Machine-learning estimates, not calculations

Within ML-estimated HSE06, a single In vacancy in the first coordination shell of Lu substituting for In in InGaZnO4 in P2/m (an ordered alloy) is found to have a fixed-charge binding energy for Lu_In(0) + v_In(0) → Lu_In–v_In(0) of 0.17 eV.
The nearest-neighbour pair of the Zn interstitial and a single Li interstitial in zinc-blende ZnS was studied in surrogate HSE06, where its binding energy (positive if they attract) (between neutral defects) equals 0.73 eV.
The La_Hf-Na_Zr complex in HfZrO4 in Pc (an ordered alloy) was studied in estimated HSE06, where its pair binding energy (La_Hf(-1) + Na_Zr(0) → La_Hf–Na_Zr(-1)) equals 0.63 eV.
Within ML-predicted HSE06, the Mg_Al substitutional defect in the first coordination shell of Sc on the Al sublattice in alpha-Al2O3 in R-3c (remark: shallow levels aren't counted) is found to have a transition level above valence band (0/-1) of 0.89 eV.